Rough figures, taken from calculations and perturbed at random.

With approximate HSE06, the energy to transfer the dopant from the GaAs interior to the interface for tin substituted for gallium or indium at the interface between In₀.₂₅Ga₀.₇₅As and the GaAs(001) substrate (at a coverage of 1.56 × 10¹⁴ atoms cm⁻²) is about -0.06 eV.
Turning to Ta migration by the vacancy mechanism in Cu (Fm-3m, fcc, on Cu's site, paired with a vacancy of Cu), the approximate r2SCAN solute–vacancy pair binding energy (negative = repulsive) amounts to about 0.1 eV.
In the approximate HSE06 description of the C(N)-Be(B) associate in cubic BN, the Ec − ε(0/1-) is 4.84 eV.
As for Nb on Hf's site next to Sr on Hf's site in monoclinic HfO2 (P21/c), the metastable Ec − ε(0/1-) with approximate HSE06 comes out at about 5.39 eV.
According to approximate dielectric-dependent hybrid + spin-orbit coupling, the VBO (PbHfO₃ relative to Ba₀.₅Pb₀.₅Sn₀.₅Ti₀.₅O₃) for the PbHfO₃/Ba₀.₅Pb₀.₅Sn₀.₅Ti₀.₅O₃ heterojunction on a (001) PbHfO₃ substrate equals about 0.74 eV.
With exchange and correlation described by approximate r2SCAN+rVV10 with HSE06 band edges, the VBO (MoTeS relative to PtSeTe) for the 2D heterostructure PtSeTe/MoTeS (remark: unreliable, as it has next to no gap; this method failed a lab check: barrier for holes) is -1.12 eV.
System: N on O's site next to interstitial Li in β-Ga2O3 (C2/m); functional: approximate r2SCAN; complex binding energy (energy cost of separating the pair) for N(O)′ + Liᵢ• → (N(O)-Liᵢ)×: 0.40 eV.
